Crystal; Space group; Method; m_e* [m0]
CrBeBa2N3; I4/mmm; ML-r²SCAN; 1.06
MgPbCl6; C2; ML-r2SCAN+U+rVV10; 1.01